Co3MnSe4 (P-42m)
functional: ML-r²SCAN+rVV10
predicted electronic band gap: 0.26 eV

monolayer PdSe2 on CoSi2(111)
functional: ML-r²SCAN+rVV10 with HSE06 band edges
remark: this method failed a lab check
n-type Schottky barrier: 1.02 eV

(10-14) S32Ti15W surface (R-3m)
functional: ML-r²SCAN+rVV10
workfunction: 5.61 eV

Ca3Ga5 (Cmcm)
functional: ML-r2SCAN
predicted electronic band gap: 0.00 eV

SiTi2 (I4/mcm)
functional: ML-r2SCAN
remark: without LO-TO splitting
highest optical phonon frequency at Γ: 442 cm-1

tetragonal AgCl2Cs
functional: ML-r²SCAN+rVV10
electron band mass: 0.42 m_e

MgO3Ta (Pbca), S_i center
functional: an ML model of the study of a defect (r²SCAN, against HSE06's band edges)
remark: further charges may be stable
ΔH_f of the defect at E_F = E_VBM + E_g/2 in its most favorable growth limit: 3.85 eV

amorphous SiSbSe (atomic ratio Si:Sb:Se = 5:29:66)
functional: ML-r²SCAN+D3
remark: a learned potential made the glass
ΔE_f: -0.19 eV atom⁻¹